Estimated by a model fitted to DFT

## cubic YNiBi(110) with a cubic ErNiSb(110) overlayer
estimated r²SCAN+rVV10 results
work of separation W_sep: 2.8 J/m^2

## monoclinic Pd5B2(100) with a tetragonal MoO2(101) overlayer
estimated r²SCAN+rVV10 results
work of separation W_sep: 2.62 J/m^2

## Pa-3 PdSb2(111) on P6/mmm ScB2(0001)
estimated r²SCAN+rVV10 results
work of separation W_sep: 2.95 J/m^2

## trigonal SrMg2As2(0001) with a tetragonal Pa(101) overlayer
estimated r²SCAN+rVV10 results
remark: this method failed a lab check: work of separation
work of separation W_sep: 1.72 J/m^2

## W(100) (Im-3m) with a cubic LaSn3(110) overlayer
estimated r²SCAN+rVV10 results
work of separation W_sep: 3.3 J/m^2

## cubic ScSe(100) with an orthorhombic NiB(111) overlayer
estimated r²SCAN+rVV10 results
work of separation W_sep: 1.84 J/m^2

## Pm-3m RuAl(100) on C2/c Ta6S(100)
estimated r²SCAN+rVV10 results
work of separation W_sep: 5.59 J/m^2

## F-43m NiMnSb(100) on I41/amd YSi2(001)
estimated r²SCAN+rVV10 results
work of separation W_sep: 3.74 J/m^2

## trigonal Zr5Te6(10-10) with a cubic Nb(110) overlayer
estimated r²SCAN+rVV10 results
work of separation W_sep: 2.56 J/m^2

## orthorhombic CuSe2(010) with a cubic LuIr2(100) overlayer
estimated r²SCAN+rVV10 results
work of separation W_sep: 3.12 J/m^2

## tetragonal ZnGeAs2(100) with a cubic Ir2P(100) overlayer
estimated r²SCAN+rVV10 results
remark: this method failed a lab check: work of separation
work of separation W_sep: 3.42 J/m^2

## cubic NdZn(111) with a hexagonal TaS2(0001) overlayer
estimated r²SCAN+rVV10 results
work of separation W_sep: 2.35 J/m^2

## orthorhombic GeS(100) with a tetragonal IrO2(101) overlayer
estimated r²SCAN+rVV10 results
remark: this method failed a lab check: work of separation
work of separation W_sep: 1.2 J/m^2

## rhombohedral RbHoO2(0001) with a monoclinic Nb6C5(110) overlayer
estimated r²SCAN+rVV10 results
remark: this method failed a lab check: work of separation
work of separation W_sep: 0.46 J/m^2

## monoclinic Co2Al9(101) with a hexagonal Ru(10-10) overlayer
estimated r²SCAN+rVV10 results
work of separation W_sep: 4.42 J/m^2

## tetragonal Bi2O2Se(101) with a monoclinic Ir4Si5(001) overlayer
estimated r²SCAN+rVV10 results
remark: this method failed a lab check: work of separation
work of separation W_sep: 1.17 J/m^2

## cubic MgO(100) with a tetragonal TaRu(111) overlayer
estimated r²SCAN+rVV10 results
remark: this method failed a lab check: work of separation
work of separation W_sep: 1.29 J/m^2

## cubic BaZrO3(100) with a cubic BaNbO3(111) overlayer
estimated r²SCAN+rVV10 results
remark: this method failed a lab check: work of separation
work of separation W_sep: 1.73 J/m^2

## hexagonal Mg(10-10) with a hexagonal LaGa2(10-12) overlayer
estimated r²SCAN+rVV10 results
work of separation W_sep: 1.54 J/m^2

## Ba(110) bonded to NaCl(110) (rock salt structure)
estimated r²SCAN+rVV10 results
remark: this method failed a lab check: a work of adhesion's change between two substrates
work of separation W_sep: 0.48 J/m^2

## Mo(110) on MoC(10−11) (tungsten carbide structure)
estimated r²SCAN+rVV10 results
remark: this method has passed no lab check, and failed one on pairs that react
work of separation W_sep: 4.53 J/m^2

## cubic LiI(100) with a rhombohedral Ba3As2O8(0001) overlayer
estimated r²SCAN+rVV10 results
work of separation W_sep: 0.29 J/m^2

## Li(110) bonded to BaF2(111) (fluorite structure)
estimated r²SCAN+rVV10 results
remark: this method failed a lab check: a work of adhesion's change between two substrates
work of separation W_sep: 0.58 J/m^2

## Pm-3m LaPd3(111) on C2/m Ni3Sn4(100)
estimated r²SCAN+rVV10 results
work of separation W_sep: 2.7 J/m^2